Surrogate-model predictions

| Crystal | Space group | Case | Functional | Result |
|---|---|---|---|---|
| cubic boron nitride | F-43m, cubic | (Sb$_{B}$–Br$_{N}$) defect complex | ML-estimated HSE06 | E$_{b}$ for (Br$_{N}$–Sb$_{B}$)[2+] formed from Br$_{N}$[2+] + Sb$_{B}$[0] (energy cost of separating the pair) 0.4 eV |
| wurtzite GaN | P63mc | vacancy of N next to interstitial Cl | ML-estimated HSE06 | E$_{b}$ for (V$_{N}$–Cl$_{i}$)[2+] formed from V$_{N}$[+] + Cl$_{i}$[+] (energy cost of separating the pair) 1.02 eV |
| alpha-calcium fluoride | - | (Sn$_{Ca}$–O$_{F}$) defect complex | estimated HSE06 | E$_{b}$ for neutral defects (energy cost of separating the pair) 2.25 eV |
| zircon (ZrSiO$_{4}$) | - | (P$_{Si}$–C$_{Si}$) defect complex | ML-HSE06 | E$_{b}$ for (C$_{Si}$–P$_{Si}$)[-] formed from C$_{Si}$[0] + P$_{Si}$[-] (energy cost of separating the pair) 0.75 eV |
| monoclinic gallium oxide | - | defect pair of a vanadium interstitial defect and an indium-on-gallium substitution | ML-estimated HSE06 | E$_{b}$ for (In$_{Ga}$–vanadium$_{i}$)[0] formed from In$_{Ga}$[0] + vanadium$_{i}$[0] (energy cost of separating the pair) 0.16 eV |
| beta-silicon nitride | - | (Be$_{i}$–As$_{N}$) defect complex | estimated HSE06 | E$_{b}$ for (As$_{N}$–Be$_{i}$)[2-] formed from As$_{N}$[0] + Be$_{i}$[2-] (energy cost of separating the pair) 1.27 eV |
| cubic yttrium oxide | Ia-3, cubic | (Ga$_{Y}$–C$_{O}$) defect complex | estimated HSE06 | E$_{b}$ for n-type limit, E$_{F}$ = E$_{c}$ (energy cost of separating the pair) 0 eV |
| alpha-alumina | R-3c, rhombohedral | (C$_{O}$–Be$_{Al}$) defect complex | estimated HSE06 | E$_{b}$ for neutral defects (energy cost of separating the pair) 2.75 eV |
| rutile tin dioxide | P4$_{2}$/mnm, tetragonal | (Ga$_{Sn}$–Ca$_{Sn}$) defect complex | ML-HSE06 | E$_{b}$ for neutral defects (energy cost of separating the pair) 1.13 eV |
| wurtzite AlN | P63mc | P on Al's site next to Ti on Al's site | ML-HSE06 | E$_{b}$ for (P$_{Al}$–Ti$_{Al}$)[3+] formed from P$_{Al}$[2+] + Ti$_{Al}$[+] (energy cost of separating the pair) -1 eV |
| 4H-silicon carbide | - | (F$_{i}$–Li$_{C}$) defect complex | surrogate HSE06 | E$_{b}$ for (Li$_{C}$–F$_{i}$)[2-] formed from Li$_{C}$[-] + F$_{i}$[-] (energy cost of separating the pair) 1.61 eV |
| Si2N2O | Cmc21 | Sb on Si's site next to Ta on Si's site | ML-HSE06 | E$_{b}$ for (Sb$_{Si}$–Ta$_{Si}$)[-] formed from Sb$_{Si}$[-] + Ta$_{Si}$[0] (energy cost of separating the pair) 0.84 eV |